Predictions of a model fitted to DFT for known or invented materials (not simulated directly):

With ML-DFT-r2SCAN, we obtain for CaVO2(OH) [P21/c] (at 300 K) a volumetric specific heat at constant volume of 2.58 MJ/(m³ K).
Calculations on Ga4GeAs2Te [I-42m] (at 300 K) with ML-r²SCAN+rVV10 yield a volumetric specific heat at constant volume of 1.59 MJ/(m³ K).
Calculations on Tl3HgZn2F9 [P-3m1, No. 164] (for T = 300 K) with ML-DFT-r2SCAN yield a volumetric specific heat at constant volume of 2.48 MJ/(m³ K).
Calculations on Ca9Ge3N2 [P2/c, No. 13] (for T = 300 K) with ML-DFT-r2SCAN yield a volumetric specific heat at constant volume of 1.56 MJ/(m³ K).
With ML-DFT-r2SCAN, we obtain for AgSc5S8 [F-43m] (at 300 K) a volumetric specific heat at constant volume of 1.70 MJ/(m³ K).
With ML-r²SCAN+rVV10, we obtain for Cs3V7Bi8O31 [I4/mmm, No. 139] (for T = 300 K) a volumetric specific heat at constant volume of 2.06 MJ/(m³ K).
Calculations on Ba4Sb2Te5Se5 [P-1, No. 2] (for T = 300 K) with ML-r²SCAN+rVV10 yield a volumetric specific heat at constant volume of 1.20 MJ/(m³ K).
Calculations on NdDyLuIO4 [C2, No. 5] (for T = 300 K) with ML-DFT-r2SCAN yield a volumetric specific heat at constant volume of 1.88 MJ/(m³ K).
With ML-DFT-r2SCAN, we obtain for BaSr2(PO4)2 [R-3m, No. 166] (for T = 300 K) a volumetric specific heat at constant volume of 2.20 MJ/(m³ K).
Calculations on Cs3KRb4Hf4O12 [Imm2, No. 44] (for T = 300 K) with ML-DFT-r2SCAN yield a volumetric specific heat at constant volume of 1.72 MJ/(m³ K).
With ML-DFT-r2SCAN, we obtain for NbVO4 [Cmmm] (at 300 K) a volumetric specific heat at constant volume of 2.81 MJ/(m³ K).
With ML-r²SCAN+rVV10, we obtain for Ba2MnSSe2 [Pnma, No. 62] (for T = 300 K) a volumetric specific heat at constant volume of 1.37 MJ/(m³ K).
With ML-DFT-r2SCAN, we obtain for Ni2Te3O8 [C2/c, No. 15] (for T = 300 K) a volumetric specific heat at constant volume of 2.33 MJ/(m³ K).
Calculations on Sr2SnF6 [Cmce, No. 64] (for T = 300 K) with ML-DFT-r2SCAN yield a volumetric specific heat at constant volume of 2.35 MJ/(m³ K).
With ML-DFT-r2SCAN, we obtain for SrSeO3 [P21/m, No. 11] (for T = 300 K) a volumetric specific heat at constant volume of 2.17 MJ/(m³ K).
Calculations on YBr3 [R-3, No. 148] (for T = 300 K) with ML-r²SCAN+rVV10 yield a volumetric specific heat at constant volume of 1.17 MJ/(m³ K).
With ML-DFT-r2SCAN, we obtain for MgZrO3 [R3c, No. 161] (for T = 300 K) a volumetric specific heat at constant volume of 2.75 MJ/(m³ K).
With ML-DFT-r2SCAN, we obtain for Na2MgSiS4 [Pmn21, No. 31] (for T = 300 K) a volumetric specific heat at constant volume of 1.58 MJ/(m³ K).
Calculations on SrCaZn2Cu2F12 [P-1] (at 300 K) with ML-r²SCAN+U yield a volumetric specific heat at constant volume of 2.79 MJ/(m³ K).
With ML-DFT-r2SCAN, we obtain for FrCuO [I4/mmm] (at 300 K) a volumetric specific heat at constant volume of 1.43 MJ/(m³ K).
With ML-r²SCAN+rVV10, we obtain for CrCd2Te4AsS4 [P-1, No. 2] (for T = 300 K) a volumetric specific heat at constant volume of 1.42 MJ/(m³ K).
Calculations on CsInSb4 [Fdd2, No. 43] (for T = 300 K) with ML-r²SCAN+rVV10 yield a volumetric specific heat at constant volume of 1.03 MJ/(m³ K).
With ML-r²SCAN+U, we obtain for double perovskite Ca2MnWO6 (for T = 300 K) a volumetric specific heat at constant volume of 2.73 MJ/(m³ K).
Calculations on InSc2VO6 [R3, No. 146] (for T = 300 K) with ML-r²SCAN+U yield a volumetric specific heat at constant volume of 2.76 MJ/(m³ K).